Surrogate-model predictions

{"compound": "monoclinic ZrO2", "system": "nearest-neighbor pair of Ti replacing a Zr atom and As at an O site", "method": "estimated HSE06", "complex binding energy for total charge +5 [eV]": 1.19}
{"compound": "InGaZnO4", "space_group": "P2/m", "system": "Se substituting for O beside Sb replacing an In atom, an ordered alloy", "method": "estimated HSE06", "complex binding energy, Sb_In(+2) + Se_O(+2) → Sb_In–Se_O(+4) [eV]": -1.32}
{"compound": "θ-Al2O3", "system": "Ga on Al's site next to Re on Al's site", "method": "ML-predicted HSE06", "binding energy (positive if they attract) (between neutral defects) [eV]": 0.03}
{"compound": "germanium", "system": "substitutional Zn on the Ge site paired with the Cl_Ge substitutional defect at nearest-neighbour distance", "method": "ML-predicted HSE06", "binding energy (positive if they attract) (Cl_Ge(+1) + Zn_Ge(-2) → Cl_Ge–Zn_Ge(-1)) [eV]": 1.56}
{"compound": "2H-WSe2", "space_group": "P63/mmc", "system": "Ca occupying one W site next to the Nb-on-W substitution", "method": "ML-HSE06", "remark": "shallow levels aren't counted", "CBM-referenced depth of ε(-1/-2) [eV]": 0.6}
{"compound": "zinc-blende InP", "system": "Ni_i defect paired with Zn substituting for In at nearest-neighbour distance", "method": "estimated HSE06", "remark": "shallow levels aren't counted", "transition level above valence band (+1/0) [eV]": 0.61}
{"compound": "diamond", "system": "nearest-neighbor pair of a K_i interstitial and interstitial C", "method": "estimated HSE06", "remark": "shallow levels aren't counted", "energy of the 0/-1 transition above the valence band top [eV]": 3.58}
{"compound": "SiC", "space_group": "F-43m", "system": "Zr substituting C and migrating via a C vacancy in charge state -2, 3C", "method": "ML-r2SCAN", "rate-limiting migration barrier [eV]": 4.84}
{"compound": "HfO2", "space_group": "Pca21", "system": "Nb-on-Hf substitution directly beside an extra N atom between lattice sites", "method": "estimated HSE06", "binding energy (positive if they attract) (Nb_Hf(+1) + N_i(+2) → Nb_Hf–N_i(+3)) [eV]": -0.12}
{"compound": "wurtzite AlN", "space_group": "P63mc", "system": "As in place of one N atom next to W substituting for Al", "method": "ML-estimated HSE06", "pair binding energy (As_N(0) + W_Al(-2) → As_N–W_Al(-2)) [eV]": 1.23}
{"compound": "SiGe, ordered as zinc blende (the real alloy is random)", "system": "Cr interstitial next to interstitial Li", "method": "ML-estimated HSE06", "remark": "shallow levels aren't counted", "position of the +2/+1 level above the VBM [eV]": 0.4}
{"compound": "cubic Sc2O3", "space_group": "Ia-3", "system": "C-on-O substitution directly beside I on the O sublattice", "method": "ML-predicted HSE06", "remark": "shallow levels aren't counted", "distance of the -1/-3 level below the conduction band [eV]": 0.19}